crystal & space group & system & functional & remark & result \\
\hline
orthorhombic BAsS$_4$ & #23 & Be at the B position & ML-DD-RSH-CAM & further charges may be stable & (0/−1) charge transition level above the VBM 1.04 eV \\
Ag2CdO2 & C2/c & - & ML-r2SCAN & - & ΔE$_f$ -0.53 eV/atom \\
tetragonal Sr$_2$BC$_2$ & #139 & - & ML-r2SCAN & - & room-temperature resistivity 38.7 uOhm cm \\
tetragonal NbP(103)/trigonal SrZn$_2$As$_2$(10-11) & - & - & ML-r2SCAN+rVV10 with HSE06 band edges & this method failed a lab check & φ$_{Bn}$ 0.91 eV \\
amorphous Ag46Zn38Sn16 oxide & - & - & ML-r2SCAN+rVV10 & a learned potential made the glass & density 6.73 g/cm3 \\
orthorhombic Mg$_5$SeGa$_6$ & #71 & - & ML-r2SCAN & - & bare plasma frequency ω$_{pl}$ 7.21 eV \\
In0.125Al0.875As/Al0.5625Ga0.4375As0.3125Sb0.6875 on InAs0.8125P0.1875(001) & - & - & ML-HSE06+SOC & this method failed a lab check & barrier height for holes going from In$_{0.125}$Al$_{0.875}$As to Al$_{0.5625}$Ga$_{0.4375}$As$_{0.3125}$Sb$_{0.6875}$ -0.49 eV \\
PbO(001)–Ca(111) interface & - & - & ML-r2SCAN+rVV10 & this method failed a lab check & interfacial cleavage energy 0.45 J/m2 \\
In$_{0.375}$Ga$_{0.625}$P$_{0.25}$Sb$_{0.75}$/Zn$_{0.875}$Mg$_{0.125}$Te heterostructure grown on GaSb(001) & - & - & ML-HSE06+SOC & this method failed a lab check & barrier height for holes going from In$_{0.375}$Ga$_{0.625}$P$_{0.25}$Sb$_{0.75}$ to Zn$_{0.875}$Mg$_{0.125}$Te 0.68 eV \\
triclinic C$_{30}$H$_{38}$O$_6$ & #2 & - & ML-r2SCAN+rVV10 & - & effective mass of holes 10.7 mₑ \\
amorphous Sb6S94 & - & - & an ML model of a learned potential & - & density 2.26 g/cm3 \\
orthorhombic Zr$_2$MnNi$_2$ & #71 & - & ML-r2SCAN & - & ΔE$_f$ -0.31 eV/atom \\